# Surrogate-model predictions (not simulated directly)

[ML-r2SCAN] Nb-Mo-Be compound NbMoBe4 [P-3m1]: formation enthalpy = -0.27 eV per atom
[ML-r²SCAN+rVV10 with HSE06 band edges] SiO2 [Ibam], H interstitial, defect formation energy minimized over growth conditions (remark: further charges may be stable): energy of defect formation with the Fermi level at the gap centre = 2.06 eV
[ML-r²SCAN+rVV10] NaCl-type TbS (remark: 4f levels left out): estimated band gap = 0.00 eV
[ML-r²SCAN with HSE06's shift] a-AlHfLuSrON (19 at.% Al, 12.3 at.% Hf, 6.3 at.% Lu, 4.7 at.% Sr, 38.7 at.% O and 19 at.% N) (remark: a learned potential made the glass; this method failed a lab check): estimated Eg (Tauc) = 3.97 eV